interface between Ce (001) and KCl (001) (rock salt type); ML-r2SCAN+rVV10 (remark: this method failed a lab check); work of separation 0.4 J/m²
Rh(001) on PtSi(011) (MnP structure); ML-r2SCAN+rVV10 (remark: this method failed a lab check); work of separation 4.2 J/m²
interface between Al (111) and Ta3N5 (011) (pseudobrookite type); ML-r2SCAN+rVV10 (remark: this method failed a lab check); work of separation 1.4 J/m²
interface between Cd (0001) and BaO-terminated BaTiO3 (001) (cubic perovskite type); ML-r2SCAN+rVV10 (remark: this method failed a lab check); work of separation 0.5 J/m²
Sn(100) on MgWO4(010) (wolframite structure); ML-r2SCAN+rVV10 (remark: this method failed a lab check); work of separation 0.4 J/m²
interface between Cu (001) and Mo-terminated Mo2B (001) (CuAl2 type); ML-r2SCAN+rVV10 (remark: this method failed a lab check); work of separation 4.1 J/m²
Sc(0001) on Si3N4(10−10) (β-silicon nitride structure); ML-r2SCAN+rVV10 (remark: this method failed a lab check); work of separation 4.0 J/m²
interface between Li (110) and PtCoO2 (11−20) (delafossite type); ML-r2SCAN+rVV10 (remark: this method failed a lab check); work of separation 3.2 J/m²
interface between Ag (001) and SrMoO3 (110) (cubic perovskite type); ML-r2SCAN+rVV10 (remark: this method failed a lab check); work of separation 1.1 J/m²
interface between NiAl (110) and ZnTiO3 (10−14) (ilmenite type); ML-r2SCAN+rVV10 (remark: this method failed a lab check); work of separation 1.2 J/m²
interface between Ir (001) and V-terminated V3Si (001) (A15 type); ML-r2SCAN+rVV10 (remark: this method failed a lab check); work of separation 5.9 J/m²
interface between Cu (001) and V2O5 (001) (shcherbinaite type); ML-r2SCAN+rVV10 (remark: this method failed a lab check); work of separation 1.1 J/m²
Cu(001) on ZnAl2O4(001) (spinel structure); ML-r2SCAN+rVV10 (remark: this method failed a lab check); work of separation 1.0 J/m²
interface between CuAu (101) and Zr-terminated Zr2SnC (0001) (211 MAX type); ML-r2SCAN+rVV10 (remark: this method failed a lab check); work of separation 4.0 J/m²
K(110) on Mo5Si3(101) (W5Si3 structure); ML-r2SCAN+rVV10 (remark: this method failed a lab check); work of separation 1.2 J/m²
interface between Cu3Au (111) and LiAlO2 (100) (γ-LiAlO2 type); ML-r2SCAN+rVV10 (remark: this method failed a lab check); work of separation 0.5 J/m²
interface between Fe (110) and LiF (110) (rock salt type); ML-r2SCAN+rVV10 (remark: this method failed a lab check); work of separation 0.7 J/m²
interface between TiAl (101) and Si2N2O (010) (sinoite type); ML-r2SCAN+rVV10 (remark: this method failed a lab check); work of separation 2.6 J/m²
interface between TiAl (101) and Mo-terminated MoC (0001) (tungsten carbide type); ML-r2SCAN+rVV10 (remark: this method failed a lab check); work of separation 4.4 J/m²
interface between Ir (111) and OsO2 (101) (rutile type); ML-r2SCAN+rVV10 (remark: this method failed a lab check); work of separation 2.5 J/m²
interface between Cu (111) and Ta2C (0001) (anti-CdI2 type); ML-r2SCAN+rVV10 (remark: this method failed a lab check); work of separation 4.4 J/m²
interface between Nb (110) and ThO2 (110) (fluorite type); ML-r2SCAN+rVV10 (remark: this method failed a lab check); work of separation 1.5 J/m²
interface between Ce (001) and MgO (001) (rock salt type); ML-r2SCAN+rVV10 (remark: this method failed a lab check); work of separation 0.8 J/m²
interface between In (101) and ScB2 (10−11) (aluminium diboride type); ML-r2SCAN+rVV10 (remark: this method failed a lab check); work of separation 1.8 J/m²
Rh(001) on Sr-ended SrVO3(001) (cubic perovskite structure); ML-r2SCAN+rVV10 (remark: this method failed a lab check); work of separation 1.5 J/m²
interface between Cu (001) and ReB2 (10−10) (rhenium diboride type); ML-r2SCAN+rVV10 (remark: this method failed a lab check); work of separation 4.0 J/m²
Ag(001) on RhSi(001) (FeSi structure); ML-r2SCAN+rVV10 (remark: this method failed a lab check); work of separation 2.1 J/m²
interface between Ta (110) and BeAl2O4 (100) (olivine type); ML-r2SCAN+rVV10 (remark: this method failed a lab check); work of separation 2.1 J/m²
interface between CuAu (101) and Ti-terminated Ti5Si3 (10−11) (Mn5Si3 type); ML-r2SCAN+rVV10 (remark: this method failed a lab check); work of separation 3.2 J/m²
Pb(111) on Sr-ended SrMoO3(001) (cubic perovskite structure); ML-r2SCAN+rVV10 (remark: this method failed a lab check); work of separation 0.8 J/m²
interface between Ca (001) and Ta-terminated TaB2 (0001) (aluminium diboride type); ML-r2SCAN+rVV10 (remark: this method failed a lab check); work of separation 2.2 J/m²
Sr(111) on SrO-ended SrTiO3(001) (cubic perovskite structure); ML-r2SCAN+rVV10 (remark: this method failed a lab check); work of separation 1.0 J/m²